compound  symmetry  functional  result
Sr2Ca4TeSO12  R-3  ML-r2SCAN+rVV10  hole mass 5 m_e
monoclinic ordered Hf0.75Zr0.25TlS2F  P21/m, monoclinic  ML-DFT-r2SCAN  hole mass 0.8 m_e
tetragonal AgZn2AlTe4  I-4, tetragonal  ML-HSE06 with spin-orbit coupling where it matters, averaged at 300 K, over all directions  mean hole mass in HSE06 0.5 mₑ
orthorhombic SrBiGaO4  Cmcm, orthorhombic  ML-DFT-r2SCAN  hole mass 1.2 m_e
cubic Fr2KLuI6  Fm-3m, cubic  ML-r2SCAN+rVV10  hole mass 1.5 m_e
tetragonal BaAgPoF  P4/nmm, tetragonal  ML-r2SCAN+rVV10  hole mass 0.5 m_e
BeFH  C2/m  ML-r2SCAN+rVV10  hole mass 1.8 m_e
Mg(PBr6)2  P-1  ML-r2SCAN+rVV10  hole mass 4 m_e
SbBr3Cl8  P-1  ML-r2SCAN+rVV10  hole mass 5 m_e
orthorhombic RbIO2F2  Pca21, orthorhombic  ML-DFT-r2SCAN  hole mass 5 m_e
Sc3PO7  C2221  ML-DFT-r2SCAN  hole mass 1.9 m_e
orthorhombic AuVO3  Cmcm, orthorhombic  ML-DFT-r2SCAN  hole mass 1.0 m_e
C16F14N2O4Cr  P-1  ML-r2SCAN+rVV10  hole mass 20 m_e
C26H34N2O4  P-1  ML-r2SCAN+rVV10  hole mass 10 m_e
monoclinic Na8RhSi2O14  C2, monoclinic  ML-DFT-r2SCAN  hole mass 19 m_e
triclinic RbSO4F  P-1, triclinic  ML-DFT-r2SCAN  hole mass 24 m_e
orthorhombic BaLa2O4  Cmcm, orthorhombic  ML-DFT-r2SCAN  hole mass 3 m_e
monoclinic LaSe6IF6  P2/c, monoclinic  ML-r2SCAN+rVV10  hole mass 1.9 m_e
HgWMoSe4  P21/m  ML-r2SCAN+rVV10  hole mass 0.9 m_e
monoclinic C4H2I2B2  P21/c, monoclinic  ML-r2SCAN+rVV10  hole mass 2.3 m_e
tetragonal Mg14CFeO16  P4/mmm, tetragonal  ML-r2SCAN+U  hole mass 17 m_e
Na2Tl2PtO6  C2/m  ML-DFT-r2SCAN  hole mass 2.7 m_e
cubic LiF  Fm-3m, cubic  ML-HSE06 + SOC  hole mass 4 m_e
MgGa2SnO6  Pna21  ML-DFT-r2SCAN  hole mass 9 m_e